# Predictions of a model fitted to DFT for known or invented materials

We ran ML-optB86b-vdW on CoSn₄ (space group R3̄m) and found that its E_form is 0.01 eV atom⁻¹.